# Estimates from a network trained on simulations

We ran ML-r2SCAN+rVV10 on a film of Pb (001) on MgTiO3 (0001) (remark: this method failed a lab check) and found that its work of interfacial separation per unit area is 0.50 J m⁻².

We ran ML-r2SCAN+rVV10 on a film of Tl (0001) on SrO (110) (remark: this method failed a lab check) and found that its work of interfacial separation per unit area is 0.92 J m⁻².

We ran ML-r2SCAN+rVV10 on Pb(001) on Sb2O3(100) (valentinite structure) (remark: this method failed a lab check) and found that its work of interfacial separation per unit area is 0.19 J m⁻².

When a film of Cu (111) on C54-structured TiSi2 (111) is calculated with ML-r2SCAN+rVV10 (remark: this method failed a lab check), the work of interfacial separation per unit area is 2.76 J m⁻².

When a film of TiN (001) on Al2SiO5 (101) is calculated with ML-r2SCAN+rVV10 (remark: this method failed a lab check), the work of interfacial separation per unit area is 0.90 J m⁻².

We ran ML-r2SCAN+rVV10 on Sn(100) on ZrC(110) (rock salt structure) (remark: this method failed a lab check) and found that its work of interfacial separation per unit area is 2.70 J m⁻².

When a film of Ta (110) on Mo2C (110) is calculated with ML-r2SCAN+rVV10 (remark: this method failed a lab check), the work of interfacial separation per unit area is 4.90 J m⁻².

When a film of Cu3Au (111) on ZrSi (210) is calculated with ML-r2SCAN+rVV10 (remark: this method failed a lab check), the work of interfacial separation per unit area is 2.77 J m⁻².

When a film of Ca (111) on Al-terminated LiAlO2 (101) is calculated with ML-r2SCAN+rVV10 (remark: this method failed a lab check), the work of interfacial separation per unit area is 1.94 J m⁻².

We ran ML-r2SCAN+rVV10 on a film of Au (111) on TiAl-terminated Ti3AlN (111) (remark: this method failed a lab check) and found that its work of interfacial separation per unit area is 4.03 J m⁻².

When a film of Ni (001) on LaGaO3 (120) is calculated with ML-r2SCAN+rVV10 (remark: this method failed a lab check), the work of interfacial separation per unit area is 1.74 J m⁻².

When a film of Cd (0001) on YVO4 (100) is calculated with ML-r2SCAN+rVV10 (remark: this method failed a lab check), the work of interfacial separation per unit area is 0.47 J m⁻².

We ran ML-r2SCAN+rVV10 on a film of Tl (0001) on Ta3N5 (011) (remark: this method failed a lab check) and found that its work of interfacial separation per unit area is 0.68 J m⁻².

We ran ML-r2SCAN+rVV10 on Mo(110) on TaN(001) (rock salt structure) (remark: this method failed a lab check) and found that its work of interfacial separation per unit area is 3.81 J m⁻².

We ran ML-r2SCAN+rVV10 on a film of Al (111) on YF3 (001) (remark: this method failed a lab check) and found that its work of interfacial separation per unit area is 0.56 J m⁻².

When a film of Rh (001) on Si-terminated V3Si (111) is calculated with ML-r2SCAN+rVV10 (remark: this method failed a lab check), the work of interfacial separation per unit area is 5.34 J m⁻².

When a film of Ir (111) on Ta-terminated Ta2B (001) is calculated with ML-r2SCAN+rVV10 (remark: this method failed a lab check), the work of interfacial separation per unit area is 6.30 J m⁻².

When a film of Ir (111) on Mo-terminated Mo3Si (001) is calculated with ML-r2SCAN+rVV10 (remark: this method failed a lab check), the work of interfacial separation per unit area is 4.71 J m⁻².

We ran ML-r2SCAN+rVV10 on a film of Sb (0001) on Al-terminated Ti2AlN (0001) (remark: this method failed a lab check) and found that its work of interfacial separation per unit area is 0.83 J m⁻².

We ran ML-r2SCAN+rVV10 on Pd(001) on KMgF3(110) (cubic perovskite structure) (remark: this method failed a lab check) and found that its work of interfacial separation per unit area is 0.62 J m⁻².

We ran ML-r2SCAN+rVV10 on a film of In (101) on Y2SiO5 (001) (remark: this method failed a lab check) and found that its work of interfacial separation per unit area is 0.73 J m⁻².

When a film of Cu3Au (111) on BaO (110) is calculated with ML-r2SCAN+rVV10 (remark: this method failed a lab check), the work of interfacial separation per unit area is 1.06 J m⁻².

We ran ML-r2SCAN+rVV10 on a film of Zn (0001) on Bi2O3 (−101) (remark: this method failed a lab check) and found that its work of interfacial separation per unit area is 0.57 J m⁻².

We ran ML-r2SCAN+rVV10 on Sb(0001) on Ti-ended Ti2GaC(0001) (211 MAX structure) (remark: this method failed a lab check) and found that its work of interfacial separation per unit area is 2.19 J m⁻².

We ran ML-r2SCAN+rVV10 on a film of Mg (0001) on MgF2 (100) (remark: this method failed a lab check) and found that its work of interfacial separation per unit area is 0.32 J m⁻².

When a film of Os (0001) on Ta2O5 (100) is calculated with ML-r2SCAN+rVV10 (remark: this method failed a lab check), the work of interfacial separation per unit area is 1.36 J m⁻².

We ran ML-r2SCAN+rVV10 on Ag(111) on B-ended NbB2(0001) (aluminium diboride structure) (remark: this method failed a lab check) and found that its work of interfacial separation per unit area is 2.39 J m⁻².

When Mo(110) on Mo2N(001) (anti-anatase structure) is calculated with ML-r2SCAN+rVV10 (remark: this method failed a lab check), the work of interfacial separation per unit area is 4.41 J m⁻².

We ran ML-r2SCAN+rVV10 on a film of Ir (001) on SrMoO3 (110) (remark: this method failed a lab check) and found that its work of interfacial separation per unit area is 2.75 J m⁻².

We ran ML-r2SCAN+rVV10 on Cr(110) on Si-ended V3Si(111) (A15 structure) (remark: this method failed a lab check) and found that its work of interfacial separation per unit area is 3.96 J m⁻².

When a film of Ce (001) on C54-structured TiSi2 (010) is calculated with ML-r2SCAN+rVV10 (remark: this method failed a lab check), the work of interfacial separation per unit area is 2.98 J m⁻².

We ran ML-r2SCAN+rVV10 on TiAl(101) on MgCO3(10−14) (calcite structure) (remark: this method failed a lab check) and found that its work of interfacial separation per unit area is 0.64 J m⁻².